A fitted model's guesses for materials that may not exist (not simulated directly):

## Co2B(101) (I4/mcm) grown on LaH2(110) (Fm-3m)
ML-r2SCAN+rVV10 results
d_min (film–substrate): 1.7 Å

## orthorhombic Al2 Be1 Ga1 Ge1 N5 in Cmc2_1, orthorhombic, B_{Ge}
ML-r2SCAN, against HSE06's band edges results
depth ΔE of the deepest defect level from the closer of Ec and Ev: 0.9 eV

## monoclinic O16 S2 Se3 Te3 in C2, monoclinic
ML-r2SCAN+SOC results
r²SCAN bandgap including SOC: 3.6 eV

## Pd(111)/Ta2O5(111)
ML-r2SCAN+rVV10 results
separation between the metal and substrate slabs: 1.9 Å

## orthorhombic Ba3 Ca1 Rh1 in C222_1, orthorhombic
ML-r2SCAN+rVV10 results
VLT (10 nm film): 41 %

## monoclinic As1 La3 O3 in C2/m, monoclinic, at 300 K
ML-DFT (r2SCAN) results
four-phonon share of heat-carrying phonon scattering in per cent: 9

## Rh(110) (Fm-3m) grown on InPO4(011) (Cmcm)
ML-r2SCAN+rVV10 results
d_min (film–substrate): 2.0 Å

## triclinic C16H14N2O4 in P-1, triclinic
ML-r2SCAN+rVV10 results
density of states effective mass of holes: 8 m_e

## trigonal Ga2 Mg1 Si1 Zn2 in P-3m1, trigonal
ML-DFT (r2SCAN) results
average interband contribution to Im(ε) in the 800–2500 nm range: 59

## tetragonal Ra4 S15 Sn5 Sr1 in P4/mmm, tetragonal
ML-DFT (r2SCAN) results
R (below Eg): 0.18

## FeAlNiPt in P4/m
ML-DFT (r2SCAN) results
average interband contribution to Im(ε) in the 800–2500 nm range: 28

## triclinic C20H20Br4CuN14 in P-1, triclinic
ML-r2SCAN+rVV10 shifted to the HSE06 gap results
direct absorption edge (α = 1 μm⁻¹): 3.7 eV

## Mn3SnN in Pm-3m
ML-r2SCAN+rVV10 results
real permittivity ε′ at 633 nm: -1

## triclinic Hf1 P1 Pd1 Sb1 in P-1, triclinic
ML-DFT (r2SCAN) results
modulus of elasticity: 128 GPa

## tetragonal Ag1 Ba1 Pd1 Zn1 in P4mm, tetragonal
ML-DFT (r2SCAN) results
ρλ: 18 ×10⁻¹⁶ Ω m²

## hexagonal B8 Cu1 Ni6 in P-6m2, hexagonal
ML-DFT (r2SCAN) results
transport spin polarization: 8 %

## orthorhombic C7 Sc1 Ta3 Zr5 in Pnma, orthorhombic
ML-DFT (r2SCAN) results
largest gap in the phonon spectrum: 163 cm^-1

## monoclinic As2 Pt1 Zr1 in Cm, monoclinic
ML-DFT (r2SCAN) results
bulk modulus: 118 GPa

## BiAsO2S in P21/c
ML-DFT (r2SCAN) results
bandgap (r2SCAN, SOC not included): 2.1 eV

## orthorhombic Al1 Au1 In1 in Pnma, orthorhombic
ML-DFT (r2SCAN) results
volume-normalized absorption cross section of a small nanosphere in water (700–1350 nm): 3.8 μm²/μm³

## BaAuAs in I41md
ML-r2SCAN+rVV10 results
single-crystal elastic constant C12: 39 GPa

## monoclinic Cs1 F5 Pu1 in C2/c, monoclinic
ML-r2SCAN shifted to the HSE06 gap results
zero-frequency electronic birefringence Δn(0): 0.05

## LaYAgAu in Amm2
ML-DFT (r2SCAN) results
λ at the reflectance dip: 414 nm

## tetragonal LiCa2C3H in P4/mbm, tetragonal
ML-DFT (r2SCAN) results
predicted band-gap deformation potential dE_g/d ln V: -0.2 eV

## tetragonal Br4 H4 I1 Lu4 N1 in P-4, tetragonal
ML-r2SCAN+rVV10 results
predicted smallest direct gap: 3.3 eV

## monoclinic Al4 Ca5 Sc4 in C2/m, monoclinic
ML-DFT (r2SCAN) results
Fermi-level density of states: 0.57 per eV per atom

## orthorhombic ordered MnGe1.5Si0.5 in Imm2, orthorhombic
ML-DFT (r2SCAN) results
volume-normalized absorption cross section of a small nanosphere in water (400–700 nm): 10 μm²/μm³

## tetragonal Ac1 Co3 Cr4 O12 in I-42d, tetragonal
ML-r2SCAN+U results
vibrational Helmholtz energy A_vib at 50 K: 72 meV/atom

## tetragonal F7 Mg2 Rb2 Tl1 in I4/mmm, tetragonal
ML-r2SCAN shifted to the HSE06 gap results
static index of refraction (electronic only): 1.56

## rhombohedral Ga2 N6 Th3 in R-3c, rhombohedral, at 300 K
ML-DFT (r2SCAN) results
lattice heat diffusivity: 1.3 mm²/s

## monoclinic Sr1 Tl4 in C2/m, monoclinic
ML-DFT (r2SCAN) results
imaginary part of the dielectric constant due to interband transitions at 1 eV: 50

## tetragonal ordered Ge0.5Sn0.5S2 in I-4, tetragonal
ML-DFT (r2SCAN) results
Poisson's ratio σ: 0.25